Machine-learning estimates, not calculations

Task: estimate the surrogate r2SCAN+rVV10 result for Fddd SrN6 (011) deposited on Imma SiB3 (010).
Answer: work of separation 1.46 J/m²

Task: estimate the surrogate r2SCAN+rVV10 result for the Pt (001)–MgAl2O4 (001) interface (remark: this method failed a lab check: a work of adhesion's change between two substrates).
Answer: work of separation 1.13 J/m²

Task: estimate the surrogate r2SCAN+rVV10 result for P4/nmm LaOCl(001) on F-43m ZnTe(100).
Answer: work of separation 0.54 J/m²

Task: estimate the surrogate r2SCAN+rVV10 result for I41/amd Sn (100) deposited on Pnma CaZrO3 (100) (remark: this method failed a lab check: work of separation).
Answer: work of separation 0.75 J/m²

Q: What does surrogate r2SCAN+rVV10 give for Pm-3m VRh3(110) on Pnma SrCaSn(100) (remark: this method failed a lab check: work of separation)?
A: The work of separation is 2.7 J/m².

Task: estimate the surrogate r2SCAN+rVV10 result for Pm-3m FeNi3 (110) deposited on Pm-3m AuZn (100).
Answer: work of separation 3.69 J/m²

Task: estimate the surrogate r2SCAN+rVV10 result for Pmmn TaNi3 (010) deposited on C2/m BiSe2 (10-1) (remark: this method failed a lab check: work of separation).
Answer: work of separation 3.35 J/m²

Task: estimate the surrogate r2SCAN+rVV10 result for I4/mcm Zr2Si (001) deposited on P4/nmm LaOCl (001) (remark: this method failed a lab check: work of separation).
Answer: work of separation 0.96 J/m²

Task: estimate the surrogate r2SCAN+rVV10 result for P63/mcm Y5Si3 (10-10) deposited on P-31c Ti3O (10-11).
Answer: work of separation 3.06 J/m²

Task: estimate the surrogate r2SCAN+rVV10 result for Fm-3m HgPo(110) on P3221 SiO2(01-11) (remark: this method failed a lab check: work of separation).
Answer: work of separation 0.63 J/m²

Q: What does surrogate r2SCAN+rVV10 give for R3m GeTe(11-20) on R-3m CuCrO2(1-102)?
A: The work of separation is 0.84 J/m².

Q: What does surrogate r2SCAN+rVV10 give for P42/mnm MoO2 (100) deposited on Pna21 LiB3O5 (100) (remark: this method failed a lab check: work of separation)?
A: The work of separation is 1.22 J/m².

Q: What does surrogate r2SCAN+rVV10 give for Pnma Sr2Si (001) deposited on Pbcm TlF (100)?
A: The work of separation is 0.5 J/m².

Task: estimate the surrogate r2SCAN+rVV10 result for Pm-3m Fe4N(111) on P42/mnm TiO2(101) (remark: this method failed a lab check: work of separation).
Answer: work of separation 2.64 J/m²

Task: estimate the surrogate r2SCAN+rVV10 result for Pnma SrHfO3 (010) deposited on P4/nmm PbBrF (001).
Answer: work of separation 0.54 J/m²

Q: What does surrogate r2SCAN+rVV10 give for Pnma Ca2SiO4(010) on R-3m RbHoS2(10-14)?
A: The work of separation is 0.86 J/m².